| Formula | Functional | Density [g/cm³] |
|---|---|---|
| amorphous Al49Y38Si13 oxide | an ML model of a learned potential | 3.8 |
| a-Sr0.62Si0.38O1.38 | an ML model of a learned potential | 3.9 |
| amorphous silicon aluminum oxynitride (Al/(Si+Al) = 0.31, N/(N+O) = 0.3) | an ML model of a learned potential | 2.7 |
| a-Si0.76Sc0.24O1.88 | an ML model of a learned potential | 2.5 |
| amorphous tantalum silicon titanium oxynitride (Si/(Ta+Si+Ti) = 0.44, Ti/(Ta+Si+Ti) = 0.06, N/(N+O) = 0.14) | an ML model of a learned potential | 4.9 |
| amorphous silicon aluminum scandium oxynitride (Al/(Si+Al+Sc) = 0.19, Sc/(Si+Al+Sc) = 0.09, N/(N+O) = 0.37) | an ML model of a learned potential | 2.8 |
| a-Si0.7Y0.3O1.85 | an ML model of a learned potential | 3.1 |
| amorphous Si62Sc32Y6 oxynitride with 20% N | an ML model of a learned potential | 3.1 |